Values estimated by a neural network for possibly hypothetical materials (not calculations):

When a (11-22)-oriented surface of Dy3Ga2Sn3 (P-62m, #189) is calculated with ML-r2SCAN meta-GGA, the work function Φ is 3.92 eV.
When a (001)-oriented surface of ZnAl6 (Cmcm, #63) is calculated with ML-r2SCAN+rVV10, the work function Φ is 4.26 eV.